# Properties predicted by machine learning

[ML-r²SCAN] Ba0.58La0.42O1.21 glass (remark: a learned potential made the glass): static k value = 20
[ML-r²SCAN] Ti4MnSc3 [P4/mmm, No. 123]: shear modulus of elasticity = 40 GPa
[ML-r²SCAN] Ti2Cu3/Ga2AsP (001) interface: energy per unit interface area = -0.3 J m⁻²
[ML-r²SCAN] Zr3Cr4Al [R-3m]: formation energy = 0.0 eV atom⁻¹
[an ML model of the study of adsorption in HSE06 (starting from r2SCAN's structures)] Mn5Ru6Ge(2 0 1) slab [P2/m, No. 10]: E_ads of CO (HSE06) = -2.3 eV
[ML-r²SCAN] Hf8AsS [Pmma], (001) surface: surface energy γ = 1.3 J m⁻²
[ML-r²SCAN] Sc3O5 [P-1]: me* = 4 m₀
[ML-r2SCAN+U and HSE06] ferric arsenate [P21/c, No. 14]: clamped-ion dielectric permittivity ε(∞) = 3.6
[ML-r²SCAN] crystalline TcMo on amorphous ZrO2 (remark: a learned potential made the glass; this method failed a lab check): effective metal work function = 4.1 eV
[ML-r2SCAN with HSE06 band edges] CaZnP [C2/m, No. 12], vacancy on the Zn sublattice (remark: further charges may be stable): (0/−1) defect level above the top of the valence band = 0.0 eV
[an ML model of a dielectric-dependent hybrid + spin-orbit coupling] BaSnxTi1−xO3 (x = 0.25)/SrxPb1−xZrO3 (x = 0.5) heterostructure, (001) orientation, at the in-plane lattice constant of SrTiO3 (remark: this method failed a lab check): band offset VBM(BaSn0.25Ti0.75O3) − VBM(Sr0.5Pb0.5ZrO3) = -1.1 eV
[ML-r2SCAN+U] Nb6Cr10N4O55 [P63/mmc, No. 194]: me* = 11 m₀